Estimates, from a fitted model

compound | ML-estimated band gap energy [eV]
sodium manganese mercury oxide Na4Mn3Hg3O11 = 1.8
ZnSb38O58 = 3.3
MgAg1.92Cu0.08SnS4 = 2.1
hafnium cadmium selenide Hf2Cd3Se7 = 1.3
Ge2Te3 = 1.0
Tl2Cu(H2As2O7)2·2H2O = 3.0
Ga(BrO3)3 (P63) = 4.8
zirconium zinc chloride Zr2ZnCl10 = 4.5
gadolinium telluride Gd4Te7 = 0.50
LuY(FeO3)2 = 1.8
Bi1.53In0.47Se3 = 0.61
RbAsS4Ag2 = 2.4
Zr3Zn2Hg9Se6Cl22 = 2.8
YPSe2.85Te0.15S = 2.0
La2.4Ca0.6Te4 = 1.0
Rb0.98Li0.02InTe3O8 (P-1) = 3.9